Estimates, from a fitted model

For each compound: ML-estimated band gap [electronvolts]; ML-estimated formation enthalpy [eV/atom]; ML-estimated melting point [kelvin]
In2Se2.28Te0.72, 1.49 -0.59 1100
Cl0.16Al3.84SiC4, 2.46 -0.29 2100
Sr3FeS4Cl, 1.56 -2.0 1500
Tb0.2Bi0.8VO4, 2.64 -2.2 1300
Zn4Te3S, 2.25 -0.69 1500
SrReO3, 1.12 -2.4 2200
Ba3Ag2Ge2Se8, 1.90 -1.2 1200
CoAgS2, 0.99 -0.39 1300